ML-r2SCAN with HSE06 band edges gives Mg at the Al position in NaAlSn2Sb4 (C2, no. 5) (remark: further charges may be stable) an acceptor ionization energy (0/-) of 0.01 eV.
ML-r2SCAN+rVV10 gives amorphous titanium-tellurium-sulfur (51 at.% Ti, 8 at.% Te and 41 at.% S) (remark: a learned potential made the glass) a formation energy of -1.13 eV atom⁻¹.
ML-r2SCAN predicts that the BaNi/Al2O3 interface (remark: a learned potential made the glass) has an unrelaxed work of adhesion of 1.88 J m⁻².
ML-r2SCAN+U gives CrTiGeO6 (P4_2nm, no. 102) a m_e* of 5.8 m₀.